trigonal SrMg2Bi2(0001)/rhombohedral NaInSe2(10-14) junction
functional: ML-r2SCAN+rVV10
remark: this method failed a lab check
work of separation: 0.66 J/m²

rock-salt MgO(100)/hexagonal ZnO(10-10) junction
functional: ML-r2SCAN+rVV10
remark: this method failed a lab check
work of separation: 1.02 J/m²

I-4 ZnAl2Te4(100) on C2/c Ba2ZnO3(010)
functional: ML-r2SCAN+rVV10
remark: this method failed a lab check
work of separation: 0.26 J/m²

rutile RuO2(100)/ilmenite-type CaSnO3(0001) junction
functional: ML-r2SCAN+rVV10
remark: this method failed a lab check
work of separation: 0.44 J/m²

bcc Li(100)/bcc Li(110) junction
functional: ML-r2SCAN+rVV10
remark: this method failed a lab check
work of separation: 0.91 J/m²

tetragonal TiAl(110)/orthorhombic MoO3(100) junction
functional: ML-r2SCAN+rVV10
remark: this method failed a lab check
work of separation: 3.23 J/m²

cubic BAs(110)/tetragonal CaMoO4(001) junction
functional: ML-r2SCAN+rVV10
remark: this method failed a lab check
work of separation: 0.70 J/m²

spinel ZnCr2O4(100)/hexagonal Zn(0001) junction
functional: ML-r2SCAN+rVV10
remark: this method failed a lab check
work of separation: 1.35 J/m²

fcc Au(100)/β-TeO3(01-12) junction
functional: ML-r2SCAN+rVV10
remark: this method failed a lab check
work of separation: 1.63 J/m²

I4/mcm V5Si3(100) on Fm-3m Cu(100), fit 3
functional: ML-r2SCAN+rVV10
remark: this method failed a lab check
work of separation: 3.66 J/m²

cubic ScNiSb(110)/scheelite-type CaZnF4(001) junction
functional: ML-r2SCAN+rVV10
remark: this method failed a lab check
work of separation: 1.18 J/m²

orthorhombic ScAlN2(100) [wurtzite (11-20)]/tetragonal CuGaSe2(110) junction
functional: ML-r2SCAN+rVV10
remark: this method failed a lab check
work of separation: 1.21 J/m²

monoclinic TaSe3(001)/hexagonal Nb4AlC3(0001) junction
functional: ML-r2SCAN+rVV10
remark: this method failed a lab check
work of separation: 2.48 J/m²

hexagonal ScB2(11-20)/orthorhombic Rb2PtS2(001) junction
functional: ML-r2SCAN+rVV10
remark: this method failed a lab check
work of separation: 0.61 J/m²

cubic SiC2N4(100)/rhombohedral Ba3As2O8(01-12) junction
functional: ML-r2SCAN+rVV10
remark: this method failed a lab check
work of separation: 1.20 J/m²

P63/mmc Mg(0001) on P63/m Nb3S4(10-10)
functional: ML-r2SCAN+rVV10
remark: this method failed a lab check
work of separation: 1.26 J/m²